| compound | space group | system | functional | remark | result |
|---|---|---|---|---|---|
| Ti₃GeO₈ | P4₁22, #91 | (100)-oriented surface | ML-r²SCAN | - | ionization potential (IP) 7.8 eV |
| LaScO3/SrSn0.25Ti0.75O3 on LaYO3(001) | - | - | an ML model of a dielectric-dependent hybrid+SOC | this method failed a lab check | band offset VBM(LaScO₃) − VBM(SrSn₀.₂₅Ti₀.₇₅O₃) -0.2 eV |
| BaBe₂As₂ | I4/mmm, #139 | - | ML-r²SCAN | - | estimated E_gap 0.5 eV |
| Na3BaP2 | C2/m | - | ML-TASK | - | estimated E_gap 1.5 eV |